Compound & Symmetry & Functional & r²SCAN orientation-averaged coefficient of linear thermal expansion at 300 K [ppm/°C] \\
\hline
Sc2InAl2 & P4/mbm, tetragonal & ML-r2SCAN, quasi-harmonic to first order & 12.8 \\